Learned estimates of DFT results for known or invented materials:

LiErS2 (R-3m); ML-HSE06; Δn 0.193